compound	symmetry	functional	remark	transport spin polarization Pt [%]
Y₅Ni₂Ga	Cm, no. 8	ML-r²SCAN	-	-1
SrCaIrO₆	P3̄1c, no. 163	ML-r²SCAN	-	100
Ba2CuGa	P21/m	ML-r²SCAN	-	6
Ba₂ZrIrO₆	I4/m, no. 87	ML-r²SCAN	-	-100
TiIrTeO6	P-31c	ML-r²SCAN	-	-16
TmFe₂C₂	I4/mmm, no. 139	ML-r²SCAN	4f moments left out	28
Sc₂Ru₃Bi	Pmm2, no. 25	ML-r²SCAN	-	11
Y₂CrNiSi₂	P4̄m2, no. 115	ML-r²SCAN	-	19
YMo6S8	R-3	ML-r²SCAN	-	-8
Sc₂NiZn₃	P6₃/mmc, no. 194	ML-r²SCAN	-	3
Al₃Co₂Sn₈W₃	P1̄, no. 2	ML-r²SCAN	-	12
MnRuSb	F-43m	ML-r²SCAN	-	45